Surrogate-model predictions (not first-principles results).

Q: What does ML-DFT (r2SCAN) give for intermetallic Ca2MgPt4Cd3 in P312?
A: The plasma frequency is 4.10 eV.

Q: What does ML-DFT (r2SCAN) give for intermetallic BaSrPt2Ga2 in P-3m1?
A: The plasma frequency is 4.79 eV.

Q: What does ML-DFT (r2SCAN) give for the barium indium germanide BaIn4Ge2 in P4_2/mnm?
A: The plasma frequency is 4.24 eV.

Task: estimate the ML-DFT (r2SCAN) result for TiBe2ZnInSn in Pmmm.
Answer: plasma frequency 4.52 eV

Task: estimate the ML-DFT (r2SCAN) result for the strontium copper tin silicide Sr3Cu6Sn2Si in P-3m1.
Answer: plasma frequency 3.91 eV

Task: estimate the ML-DFT (r2SCAN) result for intermetallic La3Ag2In in P4/mmm.
Answer: plasma frequency 3.50 eV

Q: What does ML-DFT (r2SCAN) give for intermetallic Ba2CaMg3 in P4/mmm?
A: The plasma frequency is 3.70 eV.

Q: What does ML-DFT (r2SCAN) give for the scandium cobalt aluminum germanide Sc3CoAl3Ge2 in P-62m?
A: The plasma frequency is 2.74 eV.

Q: What does ML-DFT (r2SCAN) give for intermetallic Nb3MoMn8 in P1?
A: The plasma frequency is 1.31 eV.

Task: estimate the ML-DFT (r2SCAN) result for Rb2TbCu2Si6Rh in P4/mmm.
Answer: plasma frequency 4.04 eV

Q: What does ML-DFT (r2SCAN) give for intermetallic CaBa9Pd3 in C2/m?
A: The plasma frequency is 1.63 eV.

Task: estimate the ML-DFT (r2SCAN) result for the barium cobalt antimonide BaCo2Sb2 in I4/mmm.
Answer: plasma frequency 3.06 eV